| formula | functional | remark | result |
|---|---|---|---|
| Fm-3m RbCl(110) on P-4m2 AlGaAs2(001) [zincblende (100)] | ML-r²SCAN+rVV10 with HSE06 band edges | - | VBO (RbCl − AlGaAs₂) -3.50 eV |
| Si₃Ge(210) [diamond structure (310)]/Cu₃TaTe₄(110) heterojunction | ML-r²SCAN+rVV10 with HSE06 band edges | - | VBO (Si₃Ge − Cu₃TaTe₄) 0.43 eV |
| RbF(100)/hexagonal MoTe₂(0001) heterojunction, fit 2 | ML-r²SCAN+rVV10 with HSE06 band edges | - | VBO (RbF − MoTe₂) -2.64 eV |
| SrO(100)/BAs(111)A heterojunction, fit 2 | ML-r²SCAN+rVV10 with HSE06 band edges | - | VBO (SrO − BAs) -3.36 eV |
| PbZrO₃(001)/SmSI(0001) heterojunction | ML-r²SCAN+rVV10 with HSE06 band edges | 4f levels left out | VBO (PbZrO₃ − SmSI) 1.11 eV |
| Cu₂CdSnTe₄(101)/AgScO₂(0001) heterojunction | ML-r²SCAN+rVV10 with HSE06 band edges | - | VBO (Cu₂CdSnTe₄ − AgScO₂) 0.95 eV |
| CaMoO₄(001)/Ba₃As₂O₈(01-12) heterojunction | ML-r²SCAN+rVV10 with HSE06 band edges | - | VBO (CaMoO₄ − Ba₃As₂O₈) -0.35 eV |
| KBr(100)/CdTe(110) heterojunction | ML-r²SCAN+rVV10 with HSE06 band edges | - | VBO (KBr − CdTe) -1.99 eV |
| AlGaN₂(110) [wurtzite (10-10)]/SrS(100) heterojunction | ML-r²SCAN+rVV10 with HSE06 band edges | - | VBO (AlGaN₂ − SrS) -0.36 eV |
| Sr₃V₂O₈(01-12)/BaSnO₃(110) heterojunction | ML-r²SCAN+rVV10 with HSE06 band edges | - | VBO (Sr₃V₂O₈ − BaSnO₃) -0.20 eV |
| ZrCoBi(110)/rhombohedral CuAlO₂(01-12) heterojunction | ML-r²SCAN+rVV10 with HSE06 band edges | - | VBO (ZrCoBi − CuAlO₂) 1.53 eV |
| SrO(100)/KPrTe₂(0001) heterojunction | ML-r²SCAN+rVV10 with HSE06 band edges | 4f levels left out | VBO (SrO − KPrTe₂) -1.86 eV |